Values estimated by a neural network for known or invented materials (not first-principles results):

glassy Ti–Ca–La–O–N (22.4 at.% Ti, 12.3 at.% Ca, 7.6 at.% La, 35.7 at.% O and 21.9 at.% N)
functional: ML-r2SCAN+rVV10
remark: a learned potential made the glass
density (d): 4.24 g/cm^3

amorphous Ti38Si31B31 oxide
functional: ML-r2SCAN+rVV10
remark: a learned potential made the glass
density (d): 2.65 g/cm^3

glassy Si–Y–Ba–O–N (27.7 at.% Si, 7.6 at.% Y, 4.8 at.% Ba, 36.5 at.% O and 23.4 at.% N)
functional: ML-r2SCAN+rVV10
remark: a learned potential made the glass
density (d): 3.68 g/cm^3

a-CoWB (atomic ratio Co:W:B = 71:9:20)
functional: ML-r²SCAN
remark: a learned potential made the glass
density (d): 9.91 g/cm^3